WB2–AlN (10-10) interface / ML-r2SCAN with HSE06 band edges (remark: this method failed a lab check) / n-type barrier height 2.33 eV
Ir (100) contact to SnS monolayer / ML-r2SCAN+rVV10 / work of separation without relaxation 2.86 J m⁻²
Ag2CuMg (space group I4/mmm, no. 139) / ML-DFT (r2SCAN) / B0 95 GPa
(001) PuAc2TlO8 surface (space group P2/m, no. 10) / ML-RPBE / DFT (RPBE) adsorption energy for H* -1.28 eV
amorphous B38Si37P25 oxide / ML-r2SCAN+rVV10 (remark: a learned potential made the glass) / per-atom formation energy -2.61 eV per atom
BiYS3 (space group P21/m, no. 11), sulfur antisite on the bismuth site / ML-hybrid DFT (HSE06) (remark: further charges may be stable) / (-/0) level relative to the valence band maximum 1.02 eV
(01-15) PtGe64 surface (space group R-3m, no. 166) / an ML model of the study of adsorption in HSE06 (starting from r2SCAN's structures) / ΔE_S* (HSE06) -0.74 eV
C11H11N3O (space group P21) / ML-DFT (r2SCAN) / hole effective mass mp* 8.4 m_0
sodium antimonate (NaSbO3) (space group Pnma, no. 62) / ML-PBE0 / ε_inf 3.60
CsCl-type TiTc (100) deposited on cubic LaH2 (111) / ML-r2SCAN+rVV10 (remark: this method failed a lab check) / ideal work of separation (W_sep) 2.85 J m⁻²
amorphous (Al2O3)0.569(Nb2O5)0.266(ZrO2)0.165 / ML-r2SCAN+rVV10 (remark: a learned potential made the glass) / Young's modulus of elasticity 129 GPa
(02-21) CuPt surface (space group R-3m, no. 166) / ML-DFT (r2SCAN) / surface energy γ 1.92 J m⁻²
(31-1) Sn3Tl2TiF15 surface (space group C2/m, no. 12), from the bulk band edges / ML-DFT (r2SCAN) / valence band maximum below the vacuum level 6.81 eV
ordered Mg0.25Zn0.75S (space group R-3m, no. 166) / ML-HSEsol / ε_inf 6.05
CuRu2Nb (space group Pmmn, no. 59) / ML-DFT (r2SCAN) / B0 249 GPa
Sn2Ag4Mn2Te7S (space group I41/a, no. 88) / ML-r2SCAN+rVV10 / average electron effective mass 0.35 m_0